Machine-learning estimates, not calculations

MnAs(10-10) on a Cr2AlC(0001) substrate was studied in ML-predicted r2SCAN+rVV10, where its ideal work of separation (W_sep) equals 3.18 J/m2. Hf(0001) on Ti-ended Ti2GaC(0001) (211 MAX structure) was studied in ML-predicted r2SCAN+rVV10 (remark: this method has passed no lab check, and failed one on pairs that react), where its separation work equals 4.2 J/m2.